Formula & Space group & Theory & Resistivity–mean free path product (ρλ) [×10⁻¹⁶ Ω m²] \\
\hline
ScTiIr & Pbcn & ML-r2SCAN & 18.9 \\
Mn5CuIr2 & P-4m2 & ML-r2SCAN & 19.7 \\
InTa3Rh6 & P21/m & ML-r2SCAN & 26.0 \\
LaCu2Zn9 & I41/amd & ML-r2SCAN & 23.0 \\
TiGe & P213 & ML-r2SCAN & 14.1 \\
Ca8Bi & I4/mmm & ML-r2SCAN & 31.1 \\
Sr4Zr & I4/mmm & ML-r2SCAN & 41.8 \\
Ba3Ga2Cu2Pd3Au9 & P1 & ML-r2SCAN & 23.6 \\
InAgGe & P-62m & ML-r2SCAN & 15.8 \\
YTaIr & P4/nmm & ML-r2SCAN & 14.7 \\
MnAu8 & I4/mmm & ML-r2SCAN & 11.9 \\
Zr4IrAs & P4/mcc & ML-r2SCAN & 19.0 \\